# ML estimates for possibly hypothetical materials (not simulated directly)

rubidium scandium indium selenide (RbSc2InSe4) (P-6m2) was studied in ML-r²SCAN+rVV10, where its electron effective mass equals 0.90 m₀.
calcium manganese vanadium oxide (Ca2MnV2O8) (P6_3mc) was studied in ML-r²SCAN+U, where its electron effective mass equals 9.4 m₀.
thallium chromium cobalt fluoride (TlCr2CoF9) (I4/mcm) was studied in ML-r²SCAN+U, where its electron effective mass equals 2.8 m₀.
Within ML-r²SCAN+rVV10, SrCa15Bi32O64 (C2/m) is found to have an electron effective mass of 0.60 m₀.